Properties predicted by machine learning.

* amorphous Ca66La14Mg20 alloy: ML-DFT-r2SCAN (remark: a learned potential made the glass; the modulus is about 15% above a fully relaxed glass's) Young's modulus (Y) 19.6 GPa
* La2Ir3Al9 (space group C2/c): ML-DFT-r2SCAN plasma energy 2.70 eV
* HoFe2BP2PbO11 (space group Pnma): ML-r2SCAN+U+rVV10 shear modulus G 52 GPa
* ordered Na1.5Li0.5CN2 (space group R-3): ML-DFT-r2SCAN predicted energy band gap 3.91 eV
* Ga9Sb8N (space group P1), one gallium and one antimony atom with their lattice sites swapped, charge: 0: ML-DFT-r2SCAN formation energy of a close antisite pair 1.06 eV
* La3Sr on amorphous Al2O3 with 4.5 O/nm² between them: ML-DFT-r2SCAN (remark: a learned potential made the glass; this method failed a lab check) effective work function 3.17 eV
* YTe in contact with H-terminated diamond(111): ML-r2SCAN with HSE06 band edges (remark: this method failed a lab check) Schottky barrier to the conduction band 4.40 eV
* Sr4V2O4(Se2O5)(SeO3)4 (space group Fdd2): ML-DFT-r2SCAN effective mass of a hole (m*h) 12.1 m_0
* InxGa1−xAs (x = 0.5)/Hg0.6875Cd0.1875Mg0.125S0.875Se0.125 heterostructure, coherently strained to (001)-oriented InP: ML-HSE06 with spin–orbit coupling (remark: this method failed a lab check) barrier height for electrons going from In0.5Ga0.5As to Hg0.6875Cd0.1875Mg0.125S0.875Se0.125 -0.45 eV
* Mn2SiB2 (space group Cmmm): ML-DFT-r2SCAN predicted energy band gap 0.00 eV
* Ca4SnSb3 (space group P3m1), neutral V_Sb, Sb-rich: ML-r2SCAN+rVV10 ΔEf 1.59 eV
* largely disordered Hf3Ru/a-HfO2 interface, with 4.5 interfacial O atoms per nm²: ML-DFT-r2SCAN (remark: a learned potential made the glass; this method failed a lab check) effective work function 3.58 eV